Zn5In5SbAs4S5 (space group Pmm2, orthorhombic)
functional: ML-r2SCAN
E_form: -0.58 eV/atom